Estimates for ideal, clean interfaces

Q: What does surrogate r2SCAN+rVV10 give for CoSn2(101) deposited on Ta5N6(10-10)?
A: The work of separation is 2.63 J m-2.

Task: estimate the surrogate r2SCAN+rVV10 result for Fd-3m ScNi2(111) on P21/c MoO2(100).
Answer: work of separation 3.02 J m-2

Q: What does surrogate r2SCAN+rVV10 give for the Ni(001)–Mg-terminated aluminium diboride-type MgB2(0001) interface (remark: this method has passed no lab check, and failed one on pairs that react)?
A: The work of separation is 3.54 J m-2.

Q: What does surrogate r2SCAN+rVV10 give for Cmcm ScSi(010) on Pnnm RuSb2(010) (remark: this method failed a lab check: work of separation)?
A: The work of separation is 1.6 J m-2.

Q: What does surrogate r2SCAN+rVV10 give for Pnma Cr3C2(001) on P4/nmm WO3(001) (remark: this method failed a lab check: work of separation)?
A: The work of separation is 1.78 J m-2.

Q: What does surrogate r2SCAN+rVV10 give for Pnma Co2Si(101) on R-3m RbSmSe2(10-14) (remark: this method failed a lab check: work of separation)?
A: The work of separation is 1.5 J m-2.

Q: What does surrogate r2SCAN+rVV10 give for P63/mmc Co(0001) on P2/c ZnWO4(110) (remark: this method failed a lab check: work of separation)?
A: The work of separation is 1.55 J m-2.

Task: estimate the surrogate r2SCAN+rVV10 result for Ru(10-10) deposited on TbHg(100).
Answer: work of separation 4.09 J m-2

Task: estimate the surrogate r2SCAN+rVV10 result for Ta2Se3(10-1) deposited on LaOF(100) (remark: this method failed a lab check: work of separation).
Answer: work of separation 0.49 J m-2

Q: What does surrogate r2SCAN+rVV10 give for Fd-3m Si(100) on Imma Zn2SnO4(001) [spinel (100)]?
A: The work of separation is 2.17 J m-2.

Task: estimate the surrogate r2SCAN+rVV10 result for FeNi3(100) deposited on PrMg2(110).
Answer: work of separation 3.36 J m-2

Q: What does surrogate r2SCAN+rVV10 give for YZn(111) deposited on FeAl3Si2(001)?
A: The work of separation is 3.04 J m-2.

Q: What does surrogate r2SCAN+rVV10 give for Nb3Se4(10-10) deposited on HfTe3(001)?
A: The work of separation is 0.99 J m-2.

Q: What does surrogate r2SCAN+rVV10 give for P-1 Bi4O7(100) on Pnnm InS(010)?
A: The work of separation is 0.67 J m-2.

Task: estimate the surrogate r2SCAN+rVV10 result for the TiN(001)–N-terminated antiperovskite-type Ti3AlN(001) interface (remark: this method has passed no lab check, and failed one on pairs that react).
Answer: work of separation 2.65 J m-2

Q: What does surrogate r2SCAN+rVV10 give for I-43d Y2C3(100) on Fm-3m La(100)?
A: The work of separation is 2.45 J m-2.